Estimated by a model fitted to DFT

α-Ti₃SiC₂ (0001) grown on trigonal Ti₆O (101̄0) | ML-predicted r2SCAN+rVV10 | work of separation: 4.57 J/m²
P6222 TaGe2(10-10) on Pm-3m NiAl(110) | ML-predicted r2SCAN+rVV10 | work of separation: 2.96 J/m²
orthorhombic CoB (210) grown on rhombohedral LiPb (101̄1) | ML-predicted r2SCAN+rVV10 | work of separation: 1.98 J/m²
tetragonal Zr₂Si (101) grown on cubic TmAu (111) | ML-predicted r2SCAN+rVV10 | work of separation: 2.8 J/m²
B2 PrMg (111) grown on tetragonal Mo₅Si₃ (101) | ML-predicted r2SCAN+rVV10 | work of separation: 3.03 J/m²
cubic CsPbF₃ (100) grown on orthorhombic GeSe (100) | ML-predicted r2SCAN+rVV10 | work of separation: 0.34 J/m²
monoclinic TaSe₃ (001) grown on 1T'-MoTe₂ (001) | ML-predicted r2SCAN+rVV10 | work of separation: 0.32 J/m²
LaPO₄ (001)/NiAl (110) interface | ML-predicted r2SCAN+rVV10 (remark: this method failed a lab check: a work of adhesion's change between two substrates) | work of separation: 0.75 J/m²
Fm-3m ScSb(100) on P41212 TeO2(101) | ML-predicted r2SCAN+rVV10 (remark: this method failed a lab check: work of separation) | work of separation: 1.13 J/m²
bcc Mo (110) grown on orthorhombic VB (010) | ML-predicted r2SCAN+rVV10 | work of separation: 6.09 J/m²
tetragonal CuAl₂ (110) grown on L12 CuAu₃ (111) | ML-predicted r2SCAN+rVV10 | work of separation: 2.79 J/m²
trigonal SiTe₂ (0001) grown on orthorhombic VB (010) | ML-predicted r2SCAN+rVV10 | work of separation: 3.07 J/m²